Q: What does ML-GW (G0W0 from r2SCAN) give for Li2Ce6CuSi5S21 [Pm]?
A: The estimated band gap is 1.15 eV.

Task: estimate the ML-HSE06 result for B14H12ClCuTi2O4 [C2/c, no. 15].
Answer: estimated band gap 1.85 eV

Task: estimate the ML-HSE06 result for Bi6FeTi4O18 [Fmm2].
Answer: estimated band gap 1.96 eV

Task: estimate the ML-DD-r2SCANH with spin-orbit coupling result for RbYF4 [Ama2, no. 40].
Answer: estimated band gap 11.26 eV

Q: What does ML-evGW0 give for C6OS4 [P21/c]?
A: The estimated band gap is 3.63 eV.

Q: What does ML-HSE06 give for CaNiVO(AsO4)2 [Pnma, no. 62]?
A: The estimated band gap is 3.45 eV.

Q: What does ML-HSE06 give for Mg24Al15SbN32 [P1, no. 1]?
A: The estimated band gap is 2.26 eV.

Task: estimate the ML-HSE06 result for P11H10CuN4O5 [P-1, no. 2].
Answer: estimated band gap 3.36 eV